Q: What does ML-r2SCAN+U and HSE06 give for cubic CoMnFe₄O₈ (space group F4̄3m)?
A: The centre of the most intense infrared absorption band is 345 cm-1.

Task: estimate the ML-r2SCAN meta-GGA result for cubic BaSrZnWO₆ (space group F4̄3m).
Answer: centre of the most intense infrared absorption band 367 cm-1

Q: What does ML-r2SCAN and PBEsol+U give for orthorhombic MgLaCrS₄ (space group Imma)?
A: The centre of the most intense infrared absorption band is 261 cm-1.

Q: What does ML-PBEsol+U give for Na3CuNb4O12 (space group R-3)?
A: The centre of the most intense infrared absorption band is 464 cm-1.

Q: What does ML-r2SCAN+rVV10 and r2SCAN give for Ba3TiSe5 (space group I4/mcm)?
A: The centre of the most intense infrared absorption band is 351 cm-1.

Q: What does ML-r2SCAN meta-GGA give for K2YScS4 (space group P2/m)?
A: The centre of the most intense infrared absorption band is 200 cm-1.

Q: What does ML-r2SCAN meta-GGA give for Sr3CaGe2O6 (space group P-3m1)?
A: The centre of the most intense infrared absorption band is 520 cm-1.

Q: What does ML-r2SCAN meta-GGA give for orthorhombic NaCu₂NbS₄ (space group Ama2)?
A: The centre of the most intense infrared absorption band is 421 cm-1.

Q: What does ML-r2SCAN meta-GGA give for monoclinic Ca₂SiGeAs₃P (space group C2)?
A: The centre of the most intense infrared absorption band is 408 cm-1.

Q: What does ML-r2SCAN+rVV10 and r2SCAN give for InGaSeTe2 (space group Cmc21)?
A: The centre of the most intense infrared absorption band is 179 cm-1.

Task: estimate the ML-r2SCAN+rVV10 and r2SCAN result for triclinic Cs₃Sr₂CaAs₃ (space group P1̄).
Answer: centre of the most intense infrared absorption band 179 cm-1

Task: estimate the ML-r2SCAN meta-GGA result for tetragonal GdZnAsO (space group P4/nmm).
Answer: centre of the most intense infrared absorption band 328 cm-1

Q: What does ML-r2SCAN+U and HSE06 give for orthorhombic CaTi₂V₂FeO₁₁ (space group Immm)?
A: The centre of the most intense infrared absorption band is 446 cm-1.

Q: What does ML-r2SCAN+rVV10 and r2SCAN give for rhombohedral CdSe (space group R3m)?
A: The centre of the most intense infrared absorption band is 165 cm-1.

Q: What does ML-r2SCAN meta-GGA give for monoclinic Ca₂ZnWO₆ (space group P2₁/c)?
A: The centre of the most intense infrared absorption band is 397 cm-1.

Task: estimate the ML-r2SCAN meta-GGA result for C6H4O2NBr (space group P-1).
Answer: centre of the most intense infrared absorption band 1832 cm-1